Surrogate-model predictions for materials that may not exist (not calculations):

With ML-r²SCAN, we obtain for ZrBe12AlB12 [R-3m] an interband ε2 (1 eV) of 20.2.
Calculations on Ba5CaMg6 [Immm] with ML-r²SCAN yield an interband ε2 (1 eV) of 17.0.
Calculations on Ba₂LaMgO₆ [Fm-3m, cubic] with ML-r²SCAN yield an interband ε2 (1 eV) of 2.50.
With ML-r2SCAN+rVV10, we obtain for NbS₄U [P2/m, monoclinic] an interband ε2 (1 eV) of 7.5.